Machine-learning estimates for materials that may not exist (not first-principles results):

PtRhLa<sub>2</sub>P<sub>2</sub> (P-6m2, no. 187) by ML-r²SCAN → longitudinal speed of sound 4.64 km s⁻¹
InNaF<sub>4</sub> (P3<sub>1</sub>, no. 144) by ML-r²SCAN → longitudinal speed of sound 4.71 km s⁻¹
Ga<sub>3</sub>RhIr<sub>4</sub>Ca<sub>2</sub> (C222, no. 21) by ML-r²SCAN → longitudinal speed of sound 4.34 km s⁻¹
Cr<sub>2</sub>AlS<sub>4</sub> (Fd-3m, no. 227) by ML-r²SCAN → longitudinal speed of sound 6.51 km s⁻¹
CuScGe (Pnma, no. 62) by ML-r²SCAN → longitudinal speed of sound 5.76 km s⁻¹
ordered In<sub>6.5</sub>Ga<sub>1.5</sub>Fe<sub>3</sub>Sn (P-6, no. 174) by ML-r²SCAN → longitudinal speed of sound 3.71 km s⁻¹
NiAl<sub>6</sub>MgY<sub>4</sub> (P6<sub>3</sub>/mmc, no. 194) by ML-r²SCAN → longitudinal speed of sound 6.09 km s⁻¹
Ni2RhGa (P4/mmm) by ML-r²SCAN → longitudinal speed of sound 5.59 km s⁻¹
RbAg2SbTe4 (P3221) by ML-r²SCAN+rVV10 → longitudinal speed of sound 2.68 km s⁻¹
Y3GeN4 (Cmmm) by ML-r²SCAN → longitudinal speed of sound 7.18 km s⁻¹
PtRh<sub>5</sub> (P4/mmm, no. 123) by ML-r²SCAN → longitudinal speed of sound 5.84 km s⁻¹
InSeSbO<sub>6</sub> (P4<sub>2</sub>nm, no. 102) by ML-r²SCAN+U → longitudinal speed of sound 6.43 km s⁻¹
VAs<sub>3</sub> (P2<sub>1</sub>/m, no. 11) by ML-r²SCAN+rVV10 → longitudinal speed of sound 5.11 km s⁻¹
Cr<sub>3</sub>ZnCa<sub>4</sub>Ba<sub>9</sub>O<sub>20</sub> (P1, no. 1) by ML-r²SCAN → longitudinal speed of sound 5.20 km s⁻¹
K4SeF10 (I4/m) by ML-r²SCAN → longitudinal speed of sound 3.93 km s⁻¹
GaAl<sub>2</sub>Sc<sub>5</sub> (I4/mcm, no. 140) by ML-r²SCAN → longitudinal speed of sound 6.17 km s⁻¹